Approximate values from a learned model for real and hypothetical materials (not first-principles results).

## Pb4Zr3TiO12 [R3c]
ML-r2SCAN meta-GGA results
predicted smallest valence-to-conduction band separation at the same k-point: 3.31 eV

## Ru2Si3 [Pbcn, no. 60]
ML-r²SCANh results
predicted smallest valence-to-conduction band separation at the same k-point: 1.35 eV

## Ca2Ho6Te2Rh2O19 [P-1, no. 2]
ML-r2SCAN meta-GGA results
remark: 4f levels left out
predicted smallest valence-to-conduction band separation at the same k-point: 1.73 eV

## ordered Mg0.75Cd0.25O [Pmmm, no. 47]
ML-HSE06 hybrid DFT results
predicted smallest valence-to-conduction band separation at the same k-point: 4.08 eV

## Na3Sc3PaSe8 [R-3m, no. 166]
ML-HSE06 hybrid DFT results
predicted smallest valence-to-conduction band separation at the same k-point: 1.71 eV

## VSiBiO5 [P-42m, no. 111]
ML-r²SCAN+U results
predicted smallest valence-to-conduction band separation at the same k-point: 1.46 eV

## RaUAsPO8 [C2]
ML-r²SCAN+U results
predicted smallest valence-to-conduction band separation at the same k-point: 2.23 eV

## C6H13N3O9Te2 [P-1, no. 2]
ML-HSE06 hybrid DFT results
predicted smallest valence-to-conduction band separation at the same k-point: 4.80 eV

## Fe2ZnF8 [C2/m, no. 12]
ML-HSE06 hybrid DFT results
predicted smallest valence-to-conduction band separation at the same k-point: 4.91 eV

## LiSrIBr2 [P21/m]
ML-r²SCAN+rVV10 results
predicted smallest valence-to-conduction band separation at the same k-point: 4.78 eV

## Ra3SrPo4 [Cmmm, no. 65]
ML-HSE06 hybrid DFT results
predicted smallest valence-to-conduction band separation at the same k-point: 2.20 eV

## SrCaCoLuS5 [P212121, no. 19]
ML-r2SCAN meta-GGA results
predicted smallest valence-to-conduction band separation at the same k-point: 0.61 eV

## Ca2CoMoO6 [C2/m]
ML-r²SCAN+U+rVV10 results
predicted smallest valence-to-conduction band separation at the same k-point: 1.92 eV

## Lu2Cu(SeO3)4 [P21/c, no. 14]
ML-HSE06 hybrid DFT results
predicted smallest valence-to-conduction band separation at the same k-point: 4.34 eV

## ordered Ba0.5Sr0.5Y2CoO5 [Pmc21, no. 26]
ML-r2SCAN meta-GGA results
predicted smallest valence-to-conduction band separation at the same k-point: 1.72 eV

## SnGa4O7 [Cc, no. 9]
ML-HSE06 hybrid DFT results
predicted smallest valence-to-conduction band separation at the same k-point: 3.97 eV

## ordered Mg0.8Zn0.2S [P21, no. 4]
ML-r²SCANh results
predicted smallest valence-to-conduction band separation at the same k-point: 4.43 eV

## KAu3Fe(C2O4)3 [C2/c, no. 15]
ML-r²SCAN+U results
predicted smallest valence-to-conduction band separation at the same k-point: 1.87 eV

## CoGaO3 [R-3, no. 148]
ML-r²SCAN+U results
predicted smallest valence-to-conduction band separation at the same k-point: 2.89 eV

## KSbOSe [P21/c, no. 14]
ML-vdW-DF-cx results
predicted smallest valence-to-conduction band separation at the same k-point: 1.69 eV

## Sc3MoN5 [P63mc, no. 186]
ML-r2SCAN meta-GGA results
predicted smallest valence-to-conduction band separation at the same k-point: 1.03 eV

## Mg2GeO3 [R3c, no. 161]
ML-r2SCAN meta-GGA results
predicted smallest valence-to-conduction band separation at the same k-point: 3.14 eV

## CaCd2Br6 [C2/m, no. 12]
ML-HSE06 hybrid DFT results
predicted smallest valence-to-conduction band separation at the same k-point: 4.35 eV

## RbCeHgO3 [P-1, no. 2]
ML-r2SCAN meta-GGA results
predicted smallest valence-to-conduction band separation at the same k-point: 1.42 eV